Estimates, from a fitted model

For each compound: ML-estimated band gap [electronvolts]; ML-estimated bulk modulus [gigapascals]; ML-estimated formation enthalpy per atom [eV/atom]; ML-estimated volume per atom [Å³/atom]; ML-estimated highest zone-centre phonon frequency [cm⁻¹]
Zn0.89Ba0.11Se 2.54 57 -1.00 23.8 240
Cu0.4625K1.3875Zn0.66Cd0.44SnS4.1 2.15 31.3 -0.92 25.6 390
K0.03LaCdS2Br0.97 2.62 48.5 -1.73 25.4 300
Si0.06Ge0.94O 2.73 40.3 -1.45 16.17 750
Ga0.9Zn0.1Se 2.14 40.0 -0.83 24.2 300
Li0.79Zn0.5Ge1.5Ga0.21N3 [Cmc21, no. 36] 3.45 146 -0.50 11.21 850
Ba4NaSi3S10Cl 3.55 35.7 -1.77 26.1 630
AlBaOTe 2.57 46.6 -2.17 25.8 750
Sn0.7Ge0.3O 1.39 39.9 -1.49 16.91 590
K16Ce2Mg4CdSe17 2.52 24.4 -1.51 31.6 280
Rh0.24Ga1.76O3 3.39 204 -2.07 10.39 780
HgRb2Se8Si3 2.41 20.2 -0.80 28.9 510
Cu0.97In0.03O [Fm-3m] 1.38 135 -0.80 10.34 550
SrGa2S4 3.98 40.9 -1.39 23.6 410
Sn0.001Pb1.08Se0.919 0.17 51 -0.47 28.9 48
Te2TlY 1.03 32.6 -1.18 33.6 150
K3Nb1.4Ta0.6AsSe11 1.45 19.4 -0.79 27.8 340
K2Hg2.4Cd0.6Se4 1.88 24.0 -0.72 28.9 230
sodium triselenide 1.56 21.4 -0.77 25.5 250
Zn0.1Cd0.9Se 1.78 54 -0.73 27.5 210
AsCuS3 1.74 29.1 -0.18 21.0 430
Cu0.4725Tl0.2025Ga0.645Ge0.345S2 2.37 49.1 -0.66 21.3 420
InLiO6Te2 4.12 49.3 -1.52 14.17 780
PbS4Se 1.93 24.0 -0.17 24.5 460